Predictions of a model fitted to DFT for known or invented materials (not calculations).

crystal; space group; system; method; remark; result
AlRu6W5; Immm; -; ML-r²SCAN; -; ε2 at 0.75 eV excluding the intraband (Drude) term 43.0
magnesium chromate (MgCrO4); C2/m; -; ML-r²SCAN; -; ZPE 79 meV per atom
As2BeTi; I-42d; titanium-on-arsenic antisite (Ti_As), growth conditions most conducive to defect formation; ML-r²SCAN with HSE06 band edges; further charges may be stable; defect formation energy of the +1 charge state for EF at the valence band edge 2.16 eV
GeIrKMg; P4/nmm; -; ML-r²SCAN; -; predicted Eg (with SOC) 0.00 eV
BaRh4Ir5; P63/mmc; -; ML-r²SCAN; -; real part of the dielectric function at 633 nm -16.9
Ba5O21Yb8Zn4; I4/m; -; ML-r²SCAN; -; effective mass of electrons along the crystallographic c axis 27.9 m_0
InSe2Ti; R3m; -; ML-r²SCAN; -; mean interband ε″ (800–2500 nm) 21.1
Mg16O8S7Se; I-42d; -; ML-r²SCAN; -; frequency of the strongest IR mode 430 1/cm
Cu3OPSe3; Cm; silicon atom occupying a phosphorus lattice site (Si_P); ML-r²SCAN, against HSE06's band edges; -; energy separation between the deepest defect level and the nearest band edge 0.220 eV
GaInLaNi; Pmma; -; ML-r²SCAN; -; plasmonic quality factor −ε1/ε2 at 633 nm 0.10
AgGaMn4Pd9S9; P4/mmm; -; ML-r²SCAN; -; (ρλ)_max (worst transport axis) 100 ×10⁻¹⁶ Ω m²
B7Th3V; Cmcm; -; ML-r²SCAN; -; shear-wave speed cs 3.75 km s⁻¹
CoFeO3; R-3; -; ML-r²SCAN; -; FM stabilisation energy against the most favourable competing order -122 meV per magnetic atom
AgGa3Sc2; Fmmm; -; ML-r²SCAN; -; reflectance at a wavelength of 550 nm 49.0 %
Sc4FeCo; P4/mmm; -; ML-r²SCAN; -; ρ·λ 19.7 ×10⁻¹⁶ Ω m²
amorphous Ta79Y21 oxide; -; -; ML-r²SCAN with HSE06's shift; "a learned potential made the glass; this method failed a lab check"; refractive index at 633 nm 2.079